Formula	Symmetry	Functional	ZPVE [meV atom⁻¹]
monoclinic SrCaTi2Ge2O10	#4	ML-r2SCAN meta-GGA	70.2
tetragonal NdAgOTe	#129	ML-r2SCAN meta-GGA	31.7